Machine-learning estimates, not calculations

orthorhombic Pd7Se4(010)/cubic Cu(111) by ML-estimated r2SCAN+rVV10 => ideal work of separation 2.44 J/m^2
cubic LaPd3(100)/tetragonal Cu2CdGeTe4(001) by ML-estimated r2SCAN+rVV10 (remark: this method failed a lab check: work of separation) => ideal work of separation 2.06 J/m^2